ML estimates for materials that may not exist (not first-principles results).

ML-r²SCAN run on hexagonal AlLuCO(11-20) in P6_3mc, #186, from the bulk band edges finished: E_vac − E_VBM = 4.0 eV
ML-HSE run on triclinic Au3CuSc2Na2F21(0 1 0) in P-1, #2, from the bulk band edges finished: E_vac − E_VBM = 9.8 eV
ML-HSE run on triclinic Co2GeF8(1 0 0) in P-1, #2, from the bulk band edges finished: E_vac − E_VBM = 8.8 eV
ML-r²SCAN run on triclinic Mg3Sr2O5(0 1 2) in P-1, #2, from the bulk band edges finished: E_vac − E_VBM = 4.2 eV
ML-r²SCAN run on monoclinic AlCs3O3(1 2 0) in P2_1/c, #14, from the bulk band edges finished: E_vac − E_VBM = 2.5 eV
ML-HSE run on orthorhombic PbAu2Tl2S4(0 1 1) in Fddd, #70, from the bulk band edges finished: E_vac − E_VBM = 5.2 eV
ML-r2SCAN+rVV10 run on tetragonal Bi2Mg(1 0 0) in I4_122, #98, from the bulk band edges finished: E_vac − E_VBM = 4.7 eV
ML-r²SCAN run on Na3Ba2TaN4 in C2/c, (10-1) surface, from the bulk band edges finished: E_vac − E_VBM = 2.0 eV
ML-r²SCAN run on SiC in Pnnm, (100) surface, from the bulk band edges finished: E_vac − E_VBM = 6.3 eV
ML-HSE run on cubic RePb2NaO6(1 0 0) in Pa-3, #205, from the bulk band edges finished: E_vac − E_VBM = 6.6 eV
ML-HSE run on tetragonal TlAl6As3P8(0 0 1) in I-42d, #122, from the bulk band edges finished: E_vac − E_VBM = 5.0 eV
ML-HSE run on tetragonal ZrSrO3(1 0 2) in P4mm, #99, from the bulk band edges finished: E_vac − E_VBM = 6.6 eV
ML-r²SCAN run on rhombohedral SnNiO3(41-50) in R-3, #148, from the bulk band edges finished: E_vac − E_VBM = 7.0 eV
ML-r2SCAN+U run on monoclinic VCrO4(1 1 0) in C2/m, #12, from the bulk band edges finished: E_vac − E_VBM = 6.5 eV
ML-HSE run on triclinic TiBe6Ge2O12(1 1 0) in P-1, #2, from the bulk band edges finished: E_vac − E_VBM = 8.7 eV
ML-r²SCAN run on monoclinic Ga2Ca3N4(0 0 1) in C2/c, #15, from the bulk band edges finished: E_vac − E_VBM = 3.3 eV